Estimated by a model fitted to DFT

monoclinic hafnia (space group P2_1/c), O_i-Mn_i complex | estimated HSE06 | association energy for (Mn_i-O_i)[3+] from Mn_i[3+] + O_i[0] (> 0 is attractive) 0.99 eV